These calculated values have been blurred a little, so none is exact

zircon-type ZrSiO4, defect pair of O-site F and O-site N (F_O–N_O) / approximate hybrid DFT (HSE06) / E_b for F_O (q = +1) + N_O (q = +1) -> (F_O–N_O) (q = +2) (> 0 is attractive): -0.23 eV
HfO2 (Pca21), Si on Hf's site next to a vacancy of O / approximate hybrid DFT (HSE06) / E_b for Si_Hf (q = 0) + V_O (q = 0) -> (Si_Hf–V_O) (q = 0) (> 0 is attractive): 0.4 eV
zinc-blende SiGe (F-43m), defect pair of Ge-site B and a Ge monovacancy (B_Ge–V_Ge), an ordered alloy / approximate hybrid DFT (HSE06) (remark: B_Ge–v_Ge(-1) can rearrange into a lower defect; v_Ge(0) can rearrange into a lower defect) / E_b for B_Ge (q = -1) + V_Ge (q = 0) -> (B_Ge–V_Ge) (q = -1) (> 0 is attractive): 0.29 eV
theta-aluminum oxide, defect pair of Al-site Ga and Al-site Mg (Ga_Al–Mg_Al) / approximate hybrid DFT (HSE06) / E_b for neutral pair from neutral constituents (> 0 is attractive): 0.3 eV
monoclinic zirconium dioxide, defect pair of O-site C and O-site C (C_O–C_O) / approximate hybrid DFT (HSE06) (remark: a level of C_O–C_O may be missing) / E_b for C_O (q = -2) + C_O (q = -2) -> (C_O–C_O) (q = -4) (> 0 is attractive): -0.8 eV
β-Ga2O3 (C2/m), C on O's site next to Ge on Ga's site / approximate hybrid DFT (HSE06) / E_b for neutral pair from neutral constituents (> 0 is attractive): 1.13 eV
diamond-cubic Ge (Fd-3m), P on Ge's site next to a vacancy of Ge / approximate hybrid DFT (HSE06) / E_b for P_Ge (q = +1) + V_Ge (q = -3) -> (P_Ge–V_Ge) (q = -2) (> 0 is attractive): 1.21 eV
B4 zinc(II) oxide, defect pair of Zn-site Ga and Zn-site Sn (Ga_Zn–Sn_Zn) / approximate hybrid DFT (HSE06) / E_b for Fermi energy at the valence band edge (> 0 is attractive): -0.63 eV